About these data: all values are estimated by a machine-learned model of the named method and are neither calculated nor measured. Some random noise has been added.

With exchange and correlation described by surrogate HSE06 hybrid DFT, the complex binding energy (neutral pair from neutral constituents, isolated defects minus complex) for a pair made of a substitutional Ag impurity and a substitutional Sc impurity (Ag_Si–Sc_Si) in diamond cubic Si is 1.1 eV.
At the surrogate HSE06 hybrid DFT level, the pair binding energy (> 0 is attractive) for neutral defects for a pair made of a Cr dopant on a Ge site and a Ru dopant on a Ge site in zinc-blende SiGe (F4̄3m, ordered mixed crystal) is about 0.2 eV.
Note that the surrogate HSE06 hybrid DFT binding energy (> 0 is attractive) for neutral pair from neutral constituents for Ni on Ge's site next to O on Ge's site in zinc-blende SiGe (F-43m, an ordered alloy) is about 0.9 eV.
Turning to Ge on Si's site next to W on Si's site in diamond cubic Si (Fd-3m), the surrogate HSE06 hybrid DFT binding energy (positive if they attract) (between neutral defects) amounts to 0.4 eV.
The interstitial-to-cluster binding energy that surrogate HSE06 hybrid DFT assigns to Si (silicon) containing the Cl_i defect attached to a cluster of two Sb substituted next to a vacancy (remark: all defects neutral) is 3.1 eV.
For Zr on Si's site next to interstitial Cu in zinc-blende SiGe (F-43m, an ordered alloy), the surrogate HSE06 hybrid DFT association energy for neutral pair from neutral constituents (positive means attraction) is about 2.02 eV.
Modelling the vacancy-centred B2V cluster in diamond-cubic germanium with interstitial Li attached with surrogate HSE06 hybrid DFT, one finds that the attachment energy (one extra neutral interstitial joining a neutral cluster, positive if bound) is about 2.2 eV.
